Estimates, from a fitted model

Columns: ML-estimated band gap energy [electron volts]; ML-estimated volume per atom [Å^3]
La3InO6 4.36 16.39
Al₁.₈₈Ga₀.₁₂Ru (Fddd, #70) 0.32 13.86
RbN 1.43 26.1
Sn₀.₉₉Ni₀.₀₁O₂ 3.77 11.80
Sr₀.₉Ba₀.₁F₂ 10.54 16.62
ErCu₀.₈₅Rb₀.₁₅S₂ 2.04 20.8
TlSb(PO₃)₂ 3.66 16.44
Zn₀.₉₃Co₀.₀₇O 3.29 11.91
K₃Y₀.₄Nd₀.₆Si₂O₇ 5.76 15.88
Ga₁.₉₈In₀.₀₂Se₃ (R-3c, #167) 2.14 24.7
AgS₀.₈Se₀.₂O₄ 0.94 13.50
MnRu₂O₆ 0.39 10.22
La₀.₆Pr₀.₄BiO₃ 2.70 16.47
K₂Se₀.₉₅Te₀.₀₅ (Fm-3m, #225) 1.87 38.2
CuIn₀.₇Zn₀.₃Se₂ 1.12 23.4
RuS₁.₈Se₀.₂ 1.28 14.99
CaCd₂H₁₆Br₆O₈ 4.68 13.67
Ba0.4Sr0.6PbO3 1.70 15.02
Lu₂MnTe₄ 1.24 31.8
KSi₅CrO₁₂ 3.97 13.94
RbSrF₃ 10.25 20.1
AgBi₂S₃F 1.06 21.3
Mg₂SiSe₄ 3.02 23.2
Na₂P₂NiO₇ 4.71 12.02